Surrogate-model predictions

| Compound | Functional | Remark | Result |
|---|---|---|---|
| hexagonal Tb (10-11)/monoclinic NdSe2 (100) | surrogate r2SCAN+rVV10 | this method failed a lab check: work of separation | separation work 2.08 J/m2 |
| La(001) on Ti2N(111) (anti-rutile structure) | surrogate r2SCAN+rVV10 | this method has passed no lab check, and failed one on pairs that react | ideal work of separation (W_sep) 2.05 J/m2 |
| tetragonal Cr5B3 (001)/β-Co (100) | surrogate r2SCAN+rVV10 | - | separation work 6.31 J/m2 |
| cubic PtAl (110)/tetragonal TeO2 (110) | surrogate r2SCAN+rVV10 | this method failed a lab check: work of separation | separation work 1.48 J/m2 |
| tetragonal Pd4S (100)/cubic LaCd (110) | surrogate r2SCAN+rVV10 | - | separation work 3.52 J/m2 |
| Fm-3m Ag(100) on Pnnm CaCl2(110) | surrogate r2SCAN+rVV10 | this method failed a lab check: work of separation | separation work 0.41 J/m2 |
| P4mm BaTiO3(100) on I-42d ZnSnP2(100) | surrogate r2SCAN+rVV10 | - | separation work 0.63 J/m2 |
| Pm-3m NiAl(110) on Fm-3m VN(100) | surrogate r2SCAN+rVV10 | - | separation work 1.68 J/m2 |
| Ca(111) on HfO2(001) (tetragonal zirconia structure) | surrogate r2SCAN+rVV10 | this method failed a lab check: a work of adhesion's change between two substrates | ideal work of separation (W_sep) 1.5 J/m2 |
| Cmcm NiB(010) on I4/mmm Sr4P2O(101) | surrogate r2SCAN+rVV10 | this method failed a lab check: work of separation | separation work 1.35 J/m2 |
| hexagonal NbAu2 (10-10)/hexagonal close-packed Os (0001) | surrogate r2SCAN+rVV10 | - | separation work 5.36 J/m2 |
| triclinic Nb2Se9 (001)/tetragonal SrHCl (001) | surrogate r2SCAN+rVV10 | - | separation work 0.19 J/m2 |